1. ZnGaAlTe4 [I-4]: ML-r2SCAN+SOC valence spin splitting 0.0 meV
2. La3CaIr2 [C2/m]: ML-r2SCAN meta-GGA highest plasma frequency 2.6 eV
3. Ca8NiNa2 [C2/m]: ML-r2SCAN meta-GGA formation energy with spin-orbit coupling 0.0 eV/atom
4. La4Co3O9 [Pnma]: ML-r2SCAN meta-GGA vibrational free energy (200 K) 34 meV/atom